# Neural-network predictions for known or invented materials (not calculations)

Calculations on MgIr2Sn2 [P-3m1] with ML-r2SCAN meta-GGA yield a shear modulus of elasticity of 54 GPa.
With ML-r2SCAN meta-GGA, we obtain for CaMg3Pd [Cmmm] a shear modulus of elasticity of 20.9 GPa.
With ML-r2SCAN meta-GGA, we obtain for Ta14Fe6W4N13 [Fd-3m] a shear modulus of elasticity of 168 GPa.
Calculations on Ge6AlN3 [R3m] with ML-r2SCAN meta-GGA yield a shear modulus of elasticity of 62 GPa.
With ML-r2SCAN meta-GGA, we obtain for MnCu3 [P4/nmm] a shear modulus of elasticity of 53 GPa.
With ML-r2SCAN meta-GGA, we obtain for BaZn9Cd2Cu2 [I4/mmm] a shear modulus of elasticity of 27.8 GPa.
With ML-r2SCAN+U, we obtain for Li4Ni3Mn3O12 [P-1] a shear modulus of elasticity of 75 GPa.
Calculations on V2Pd9Ag [P4/mmm] with ML-r2SCAN meta-GGA yield a shear modulus of elasticity of 65 GPa.
With ML-r2SCAN+rVV10, we obtain for Sr3GeO5 [I4/mcm] a shear modulus of elasticity of 54 GPa.
Calculations on ZnBe(GeN2)2 [I-42d] with ML-r2SCAN meta-GGA yield a shear modulus of elasticity of 128 GPa.
With ML-r2SCAN+U, we obtain for Pb2F2O(P2O7)2 [P-1] a shear modulus of elasticity of 19.4 GPa.
Calculations on Cs2Rb14Sn4Br21Cl3 [C2/m] with ML-r2SCAN+rVV10 yield a shear modulus of elasticity of 7.3 GPa.